Crystal & Symmetry & System & Functional & Result \\
\hline
Zn2MnSe3 & Imm2 & at 300 K & ML-r2SCAN+rVV10 & k$_L$ (no isotope scattering) 13.4 W/m·K \\
MoGeO4 & Cmmm & temperature: 300 & ML-r²SCAN & isotopically pure average lattice thermal conductivity at 300 K (r2SCAN, BTE) 41 W/m·K \\
triclinic B$_6$O$_{12}$W & P1 & - & ML-r²SCAN & isotopically pure average lattice thermal conductivity at 300 K (r2SCAN, BTE) 3.02 W/m·K \\
orthorhombic H$_2$LiPSe$_2$ & F222 & - & ML-r2SCAN+rVV10 & isotopically pure average lattice thermal conductivity at 300 K (r2SCAN, BTE) 1.38 W/m·K \\
orthorhombic BeP$_6$Zn$_2$ & Pna2$_1$ & - & ML-r²SCAN & isotopically pure average lattice thermal conductivity at 300 K (r2SCAN, BTE) 17.2 W/m·K \\
Ag2ZnSiTe4 & I-4 & - & ML-r²SCAN & isotopically pure average lattice thermal conductivity at 300 K (r2SCAN, BTE) 1.18 W/m·K \\
CoNaBr$_3$ & P6$_3$/mmc, hexagonal & 300 K & ML-r2SCAN+U+rVV10 & k$_L$ (no isotope scattering) 1.11 W/m·K \\
cubic In$_2$O$_{11}$Ra$_3$Zn$_5$ & F$\bar{4}$3m & at 300 K & ML-r²SCAN & k$_L$ (no isotope scattering) 2.66 W/m·K \\
Ba4HgRhF13 & C2/m & at 300 K & ML-r²SCAN & k$_L$ (no isotope scattering) 1.00 W/m·K \\
triclinic In$_2$MnO$_2$S$_2$ & P1 & at 300 K & ML-r²SCAN & k$_L$ (no isotope scattering) 5.9 W/m·K \\
cubic GdLiRhSb & F$\bar{4}$3m & at 300 K & ML-r²SCAN & k$_L$ (no isotope scattering) 3.9 W/m·K \\
monoclinic Cl$_{14}$I$_2$LiPb$_7$ & Pm & at 300 K & ML-r²SCAN & k$_L$ (no isotope scattering) 0.42 W/m·K \\
monoclinic HfMg$_2$O$_4$ & C2/m & at 300 K & ML-r²SCAN & k$_L$ (no isotope scattering) 13.6 W/m·K \\
monoclinic Ac$_4$Be$_3$O$_9$ & P2$_1$ & at 300 K & ML-r²SCAN & k$_L$ (no isotope scattering) 1.26 W/m·K \\
monoclinic O$_4$PTc & C2/m & at 300 K & ML-r2SCAN+U & k$_L$ (no isotope scattering) 22.8 W/m·K \\
triclinic Lu$_2$NiO$_5$ & P$\bar{1}$ & at 300 K & ML-r2SCAN+U & k$_L$ (no isotope scattering) 5.9 W/m·K \\
Ba5W2N7 & P-1 & - & ML-r²SCAN & isotopically pure average lattice thermal conductivity at 300 K (r2SCAN, BTE) 1.42 W/m·K \\
tetragonal InNaS$_2$ & I$\bar{4}$2d & - & ML-r2SCAN+rVV10 & isotopically pure average lattice thermal conductivity at 300 K (r2SCAN, BTE) 2.36 W/m·K \\
Hg3SeS2 & C2 & - & ML-r²SCAN & isotopically pure average lattice thermal conductivity at 300 K (r2SCAN, BTE) 1.00 W/m·K \\
monoclinic O$_6$SnSr$_2$Zr & P2$_1$/c & at 300 K & ML-r²SCAN & k$_L$ (no isotope scattering) 4.4 W/m·K \\
monoclinic LuO$_7$Si$_2$Y & C2 & - & ML-r²SCAN & isotopically pure average lattice thermal conductivity at 300 K (r2SCAN, BTE) 6.1 W/m·K \\
monoclinic CHN$_5$O$_3$ & Cc & - & ML-r²SCAN & isotopically pure average lattice thermal conductivity at 300 K (r2SCAN, BTE) 1.86 W/m·K \\
monoclinic BeGe$_2$P$_2$ & C2 & - & ML-r²SCAN & isotopically pure average lattice thermal conductivity at 300 K (r2SCAN, BTE) 46 W/m·K \\
GeSb4PbS8 & P-1 & - & ML-r2SCAN+rVV10 & isotopically pure average lattice thermal conductivity at 300 K (r2SCAN, BTE) 0.84 W/m·K \\
monoclinic Cu$_2$N$_2$O$_7$ & C2/c & at 300 K & ML-r²SCAN & k$_L$ (no isotope scattering) 1.66 W/m·K \\
Ba2OS & Pmmn & at 300 K & ML-r2SCAN+rVV10 & k$_L$ (no isotope scattering) 2.61 W/m·K \\
NaFeP2O6F2 & P21/c & at 300 K & ML-r2SCAN+U & k$_L$ (no isotope scattering) 1.71 W/m·K \\
orthorhombic Al$_2$BaO$_4$ & P2$_1$2$_1$2$_1$ & at 300 K & ML-r²SCAN & k$_L$ (no isotope scattering) 1.84 W/m·K \\
protoenstatite (MgO$_3$Si) & - & at 300 K & ML-r²SCAN & k$_L$ (no isotope scattering) 5.3 W/m·K \\
Al4Sc6O15 & R3 & - & ML-r²SCAN & isotopically pure average lattice thermal conductivity at 300 K (r2SCAN, BTE) 6.9 W/m·K \\
orthorhombic AgFeGa$_2$Se$_2$Te$_3$ & Pmm2 & at 300 K & ML-r2SCAN+rVV10 & k$_L$ (no isotope scattering) 2.22 W/m·K \\
rhombohedral BBr$_2$KO$_3$Zn$_2$ & R32 & - & ML-r²SCAN & isotopically pure average lattice thermal conductivity at 300 K (r2SCAN, BTE) 0.95 W/m·K \\